Calculated results with some random noise added

We ran approximate HSE06 on Ge at a Si site in β-Si3N4 and found that its thermodynamic 0/-2 level above the valence band is 5.15 eV.
When the N_S substitutional defect immediately neighbouring a vacancy left by a missing Mo atom in bulk 2H-MoS2 is calculated with approximate HSE06 (remark: the host may rearrange around N_S–v_Mo(-2); the host may rearrange around N_S–v_Mo(-3); N_S–v_Mo(-3) may not be converged; N_S–v_Mo can rearrange into a lower defect), the CBM-referenced depth of ε(-2/-3) is 0.14 eV.